These calculated values have been blurred a little, so none is exact

Calculations on substitutional La on the Hf site paired with the Sc_Hf substitutional defect at nearest-neighbour distance in HfZrO4 [Pc] (an ordered alloy) with approximate HSE06 (remark: the host may rearrange around La_Hf–Sc_Hf(+1); the host may rearrange around La_Hf–Sc_Hf(0)) yield an energy of the +1/0 transition above the valence band top of 0.44 eV. Calculations on a complex of Mn substituting for Ga and a vacant N site in wurtzite GaN with approximate HSE06 yield a 0/-1 level relative to the VBM of 3.28 eV. Calculations on Au occupying one Si site and substitutional Ge on the Si site on neighbouring sites in diamond cubic Si [Fd-3m] with approximate HSE06 yield a binding energy at E_F = the conduction band's bottom of -0.04 eV. With approximate HSE06, we obtain for Mo on In's site next to N on O's site in bixbyite In2O3 (remark: the host may rearrange around Mo_In–N_O(+7); Mo_In–N_O(+7) may not be converged; the host may rearrange around Mo_In–N_O(+4)) a +7/+4 thermodynamic level below the CBM of 1.87 eV. With approximate HSE06, we obtain for Al on Si's site next to Al on Si's site in 3C-SiC (remark: Al_Si(0) may not be converged) a binding energy (positive if they attract) (Al_Si(-1) + Al_Si(0) → Al_Si–Al_Si(-1)) of 0.01 eV. With approximate HSE06, we obtain for one Mg atom in place of a host Al atom directly beside the Cu_i defect in α-Al2O3 (remark: Mg_Al–Cu_i(+2) can rearrange into a lower defect; Mg_Al–Cu_i can rearrange into a lower defect) a ε(+2/+1) measured down from the conduction band edge of 6.97 eV.